Read every value below as a machine-learned estimate of what the stated method would give, not as a calculation or measurement. Some random noise has been added.

Our ML-estimated HSE06 estimate of the pairwise binding energy for Sc occupying one Mo site in the first coordination shell of an extra Pt atom on the monolayer in monolayer MoS2 (remark: all defects neutral) is about 2.3 eV.
Evaluating the binding energy (neutral pair relative to its separate neutral parts, positive if bound) for the S_O substitutional defect as a nearest neighbour of one Cd atom in place of a host Si atom in HfSiO4 (I41/amd) with ML-estimated HSE06 gives 2.40 eV.
Result for the nearest-neighbour pair of one Pt atom in an interstitial position and one Se atom in place of a host O atom in anatase TiO2, ML-estimated HSE06 level, binding energy (energy released when two neutral defects form a neutral pair): about 0.78 eV.
The predicted pairwise binding energy for a single Re atom replacing Hf immediately neighbouring Pd at an interstitial site in Hf0.5Zr0.5O2 in hafnia's polar orthorhombic form, with Hf and Zr in alternate (001) planes (remark: all defects neutral), using ML-estimated HSE06, is about 4.9 eV.
ML-estimated HSE06 puts the neutral-pair binding energy for the nearest-neighbour configuration of the Te_O substitutional defect and As at a site normally held by Ti in rutile TiO2 at 0.2 eV.
The ML-estimated HSE06 prediction for the pair binding energy of the 1NN complex of substitutional Bi on the N site with Zr at an interstitial site in AlN (remark: all defects neutral) is 1.01 eV.
Going by ML-estimated HSE06, the defect-defect binding energy for one Zr atom in an interstitial position and the Ag interstitial in adjacent positions in the Al2O3 (C2/m) lattice (remark: all defects neutral) should be about 0.3 eV.
ML-estimated HSE06 | the Te_O substitutional defect and Zr at an interstitial site in adjacent positions in the HfSiO4 lattice | defect binding energy (pair and separate parts all uncharged, positive means bound) | 0.9 eV
Turning to a single Se atom replacing O next to a single Mn atom replacing Al in θ-Al2O3 (remark: all defects neutral), the ML-estimated HSE06 defect-defect binding energy amounts to 0.5 eV.
With ML-estimated HSE06, the pair binding strength (energy by which the neutral pair lies below its separate neutral constituents) for the nearest-neighbour pair of an interstitial Li atom and an interstitial B atom in anatase TiO2 is 0.3 eV.
Applied to the nearest-neighbour configuration of interstitial H and Sc occupying one Ga site in zinc-blende GaAs (remark: all defects neutral), ML-estimated HSE06 gives the pairwise binding energy as about 0.4 eV.
For Mn at an interstitial site as a nearest neighbour of Ru at an interstitial site in hafnon, HfSiO4, the pairing energy (isolated neutral defects minus neutral pair, positive if bound) at the ML-estimated HSE06 level of theory is 0.4 eV.
Entry for one P atom in place of a host Zn atom directly beside a single Na interstitial in ZnTe (F-43m): ML-estimated HSE06 pair binding strength (energy by which the neutral pair lies below its separate neutral constituents) = 0.8 eV.
ML-estimated HSE06 puts the binding energy (energy released when two neutral defects form a neutral pair) for a defect pair in orthorhombic Si2N2O with the P-on-Si substitution next to Pd substituting for N at about 4.03 eV.
The predicted defect-pair binding energy for the first-neighbour pair formed by the B adatom and an added Ti atom on top of the layer in monolayer MoS2 (remark: all defects neutral), using ML-estimated HSE06, is 3.6 eV.
With the ML-estimated HSE06 functional, the binding energy (neutral pair relative to its separate neutral parts, positive if bound) for ZnS (F-43m) containing a single S vacancy and P at a site normally held by S as nearest neighbours works out to 2.62 eV.
